Estimated by a model fitted to DFT

Q: What does ML-r²SCAN+rVV10 give for Co2MnSi(211) (Fm-3m) on top of pentaniobium trisilicide (100) (I4/mcm)?
A: The work of separation is 3.98 J/m².

Q: What does ML-r²SCAN+rVV10 give for dititanium nitride (110) (P4_2/mnm) on top of thallium hexachloroplatinate (111) (Fm-3m) (remark: this method failed a lab check: work of separation)?
A: The work of separation is 2.74 J/m².

Q: What does ML-r²SCAN+rVV10 give for erbium(0001) (P6_3/mmc) on top of KNdS2(10-11) (R-3m) (remark: this method failed a lab check: work of separation)?
A: The work of separation is 1.15 J/m².

Task: estimate the ML-r²SCAN+rVV10 result for CuAu(001) (P4/mmm) on top of vanadium(100) (Im-3m).
Answer: work of separation 4.86 J/m²

Task: estimate the ML-r²SCAN+rVV10 result for cobalt(111) (Fm-3m) on top of titanium trialuminide (001) (I4/mmm).
Answer: work of separation 4.17 J/m²

Task: estimate the ML-r²SCAN+rVV10 result for PtSn2(110) (Fm-3m) on top of beryllium oxide (11-20) (P6_3mc) (remark: this method failed a lab check: work of separation).
Answer: work of separation 0.34 J/m²

Task: estimate the ML-r²SCAN+rVV10 result for iron platinum (100) (P4/mmm) on top of lithium hydride (100) (Fm-3m) (remark: this method failed a lab check: work of separation).
Answer: work of separation 2.3 J/m²

Task: estimate the ML-r²SCAN+rVV10 result for copper(100) (Fm-3m) on top of aluminum nitride (10-10) (P6_3mc) (remark: this method failed a lab check: work of separation).
Answer: work of separation 2.17 J/m²

Task: estimate the ML-r²SCAN+rVV10 result for TiRe(110) (Pm-3m) on top of lanthanum aluminate (10-14) (R-3c) (remark: this method failed a lab check: work of separation).
Answer: work of separation 2.04 J/m²

Task: estimate the ML-r²SCAN+rVV10 result for niobium(110) on a C40-type tantalum disilicide (0001) substrate (remark: this method has passed no lab check, and failed one on pairs that react).
Answer: work of separation 4.83 J/m²

Q: What does ML-r²SCAN+rVV10 give for hafnium trisulfide (001) (P2_1/m) on top of iron trigallide (101) (P4_2/mnm)?
A: The work of separation is 1.18 J/m².

Task: estimate the ML-r²SCAN+rVV10 result for Zr3O(10-11) (R-3c) on top of ScRh3(100) (Pm-3m).
Answer: work of separation 4.87 J/m²